# Properties predicted by machine learning for materials that may not exist

| compound | symmetry | system | theory | remark | result |
|---|---|---|---|---|---|
| MnHf₂S₄ | Fd3̄m | (Hf_S + S_Hf) defect complex, charge: 0 | ML-r²SCAN | - | defect formation energy E_form of a closely spaced antisite pair 6.85 eV |
| amorphous Ta82La18 oxide | - | - | ML-r2SCAN+rVV10 | a learned potential made the glass | E 86 GPa |
| a-ZrO₂ with a crystalline Nb₃ScC₄ metal gate | - | - | ML-r²SCAN | a learned potential made the glass | ideal work of separation with unrelaxed surfaces 2.13 J/m^2 |
| ZrMnGa₂Ni₅Sb₂ | I4/mcm | - | ML-r²SCAN | - | B_0 128 GPa |
| Ta on a BP (001) substrate | - | - | ML-r²SCAN | - | areal energy density of the interface 0.82 J/m^2 |
| CaLu₁₀O₁₆ | R3m | - | ML-DD-r2SCANH with spin-orbit coupling | - | estimated bandgap 6.20 eV |
| silicon hafnium oxide glass (Si₀.₇₉Hf₀.₂₁O₂) | - | - | ML-r²SCAN | a learned potential made the glass | static relative permittivity 5.40 |
| PdZn₃(112) surface | I4/mmm | - | ML-r²SCAN | - | surface energy per unit area 1.11 J/m^2 |
| Rh (110) on a FeS₂ (100) substrate | - | - | ML-r2SCAN+rVV10 with HSE06 band edges | this method failed a lab check | n-SBH 0.54 eV |
| Sr₂NBr (101̄4) on Ca₂SnO₄ (111) | - | - | ML-r2SCAN+rVV10 with HSE06 band edges | - | VBM of Sr₂NBr relative to Ca₂SnO₄ 2.24 eV |
| Mo (110) coating on CaO (001) | - | - | ML-r2SCAN+rVV10 | this method failed a lab check | interfacial work of separation 1.07 J/m^2 |
| TbMo2SbO9 | C2/c | - | ML-r²SCAN | - | static relative permittivity 10.3 |
| SiSrScOx glass (Si:Sr:Sc = 65:24:11) | - | - | ML-r²SCAN | a learned potential made the glass | formation energy -3.12 eV/atom |
| monolayer InSe on a Sb (0001) electrode | - | - | ML-r2SCAN+rVV10 with HSE06 band edges | this method failed a lab check | n-SBH 0.39 eV |
| NaFe₂Ni | Cmcm | - | ML-r²SCAN | - | heat of formation 0.26 eV/atom |
| silicon titanium scandium oxide glass (Ti/(Si+Ti+Sc) = 0.11, Sc/(Si+Ti+Sc) = 0.09) | - | - | ML-r²SCAN | a learned potential made the glass | formation energy -2.99 eV/atom |